These calculated values have been blurred a little, so none is exact

Q: What does approximate r2SCAN give for diffusing H interstitials in Co (hcp)?
A: The rate-limiting migration barrier (in all three dimensions) is 1.23 eV.

Task: estimate the approximate r2SCAN result for Cl on the O site paired with a O vacancy with charge +3 in BeO (wurtzite) (remark: The guest and the vacancy have formal charges of one sign, so they may repel, and be kept together only by the definition).
Answer: diffusion barrier (within the (0 0 1) plane) 1.88 eV